Surrogate-model predictions (not calculations)

| Crystal | Space group | Functional | E_f [eV atom⁻¹] |
|---|---|---|---|
| MgZn₂TeSe₂ | #4 | ML-r²SCAN+rVV10 | -0.90 |
| ordered K₀.₅Rb₁.₅NpCr₂Se₄ | #1 | ML-r²SCAN+rVV10 | -1.24 |
| Zr₆C₂O | #1 | ML-r2SCAN | -1.11 |
| SrCu₃Zn | #74 | ML-r2SCAN | -0.06 |
| Sc17Ir6SbO36 | P1 | ML-r2SCAN | -2.94 |
| PdAu₂Ga₆ | #71 | ML-r2SCAN | -0.28 |
| Ca₃CrN₃ | #148 | ML-r2SCAN | -1.06 |
| Cd3SeS2 | Cmcm | ML-r²SCAN+rVV10 | -0.68 |
| AgRhSe₂ | #12 | ML-r²SCAN+rVV10 | -0.33 |
| Cs2AsOF5 | I4mm | ML-r2SCAN | -2.54 |
| Tl₂Ce₂Se₅ | #36 | ML-r²SCAN+rVV10 | -1.36 |
| Ba2Cu3AgAs4 | P-4m2 | ML-r2SCAN | -0.58 |